Calculated results with some random noise added

crystal  space group  case  method  result
bcc elemental tantalum  Im$\bar{3}$m, No. 229  F diffusing interstitially  approximate r2SCAN meta-GGA  migration barrier (in all three dimensions) 0.11 eV
Y2O3  Ia-3  Fe migration by the interstitial mechanism, bixbyite, charge 0, unpaired electrons: 2  approximate r2SCAN meta-GGA  migration barrier (in all three dimensions) 0.77 eV
fluorite-type calcium difluoride  Fm$\bar{3}$m, No. 225  S diffusing interstitially, q = +2  approximate r2SCAN meta-GGA  migration barrier (in all three dimensions) 1.55 eV
hexagonal lanthanum sesquioxide  P$\bar{3}$m1, No. 164  W diffusing interstitially, q = +6  approximate r2SCAN meta-GGA  migration barrier (within the (0 0 1) plane) 2.17 eV